These calculated values have been blurred a little, so none is exact

| Compound | Space group | System | Method | Remark | Transition level below conduction band (+2/+1) [eV] |
|---|---|---|---|---|---|
| alpha-quartz silicon dioxide | P3221 | complex formed by a vacant oxygen site and carbon on the oxygen site | approximate DFT-HSE06 | C_O–v_O(+2) has rearranged away from the named sites; the host may rearrange around C_O–v_O(+2); a lower state of C_O–v_O(+2) may be missing; C_O–v_O(+2) may not be converged; C_O–v_O(+1) has rearranged away from the named sites | 7.26 |
| monoclinic HfO2 | P21/c | La on Hf's site next to N on O's site | approximate DFT-HSE06 | La_Hf–N_O(+2) has rearranged away from the named sites; the host may rearrange around La_Hf–N_O(+2); La_Hf–N_O(+1) has rearranged away from the named sites; the host may rearrange around La_Hf–N_O(+1) | 4.3 |